Machine-learning estimates, not calculations

formula & symmetry & case & method & remark & result \\
\hline
fluorite CaF2 & - & complex of an As_Ca substitution and a Nb_Ca substitution & ML-predicted HSE06 & shallow levels aren't counted & ε(+3/+2) − E_V 3.82 eV \\
baddeleyite-type HfO2 & - & K_i interstitial beside substitutional Sn on the Hf sublattice & ML-HSE06 & shallow levels aren't counted & +1/-1 charge-state transition energy above the VBM 4.25 eV \\
hexagonal La2O3 & P-3m1 & C on La's site next to C on La's site & ML-predicted HSE06 & shallow levels aren't counted & location of ε(+2/0) above the valence band edge 3.53 eV \\
wurtzite AlN & - & vacancy on the N site beside As in place of one N atom & ML-predicted HSE06 & shallow levels aren't counted & thermodynamic charge transition level (+3/+2) from the valence band 0.92 eV \\
argutite (GeO2) & - & complex of one N atom in place of a host O atom and the Te_O substitutional defect at nearest-neighbour separation & ML-predicted HSE06 & shallow levels aren't counted & transition level above valence band (0/-1) 2.39 eV \\
HfZrO4 & Pc & Si on interstitial sites in charge state 0, ordered ferroelectric & ML-estimated HSE06 & - & migration barrier 1.19 eV \\
silicon & - & Sb_Si substitution paired with an extra, interstitial cobalt atom & ML-predicted HSE06 & - & binding energy (attraction positive) for Sb_Si(+1) + Co_i(0) + e⁻ → Sb_Si–Co_i(0) 0.06 eV \\
β-Si3N4 & - & complex of a Sb_Si substitution and Zr replacing a Si atom & estimated HSE06 & shallow levels aren't counted & thermodynamic +1/-1 level above the valence band 3.36 eV \\
antiferrodistortive SrTiO3 & - & Cl on the O site paired with Si substituting for Ti & surrogate HSE06 & - & neutral binding energy 0.15 eV \\
zinc-blende InP & F-43m & Ga at a site normally held by In adjacent to the N_P substitutional defect & estimated HSE06 & - & binding energy with the Fermi level at the valence band's top -0.11 eV \\
Cu2O & Pn-3m & C on O's site next to interstitial F & ML-predicted HSE06 & - & pair binding energy (C_O(-1) + F_i(-1) → C_O–F_i(-2)) -0.23 eV \\
bulk 2H-MoS2 & - & As_S-Se_S pair & ML-HSE06 & shallow levels aren't counted & CBM-referenced depth of ε(0/-1) 1.07 eV \\
ZnS & F-43m & migration of interstitial tungsten, zinc-blende, charge 0 & surrogate HSE06 & - & kinetic barrier to long-range diffusion 1.24 eV \\
crystalline InGaZnO4, with Ga and Zn ordered in rows & - & single Zn atom replacing O directly beside the Ta-on-Ga substitution & ML-predicted HSE06 & - & pair binding energy for a Fermi level at mid-gap -0.83 eV \\
wurtzite GaN & P63mc & Mn_i-Mn_i complex & ML-estimated HSE06 & - & energy lowering upon pairing, Mn_i(0) + Mn_i(0) → Mn_i–Mn_i(0) 0.92 eV \\
diamond & - & In on C's site next to Si on C's site & surrogate HSE06 & shallow levels aren't counted & transition level above valence band (0/-1) 3.01 eV \\